Estimated by a model fitted to DFT

Y in place of one Zr atom paired with a Cu atom at an interstitial site in monoclinic ZrO2 [P21/c] was studied in ML-estimated HSE06, where its binding energy for Y_Zr(-1) + Cu_i(+3) → Y_Zr–Cu_i(+2) equals 0.81 eV.
As on C's site next to Cl on C's site in 4H-SiC was studied in surrogate HSE06, where its reaction energy gain for As_C(+1) + Cl_C(+1) → As_C–Cl_C(+2) equals -0.28 eV.
An extra Co atom between lattice sites with F substituting for N as its nearest neighbour in wurtzite GaN [P63mc] was studied in surrogate HSE06, where its stabilization energy of the pair in F_N(+2) + Co_i(+1) → F_N–Co_i(+3) equals -1.02 eV.
A single C atom replacing As in the first coordination shell of substitutional Al on the B site in zinc-blende BAs was studied in ML-HSE06, where its binding energy (positive if they attract) (Al_B(0) + C_As(-1) → Al_B–C_As(-1)) equals 0.59 eV.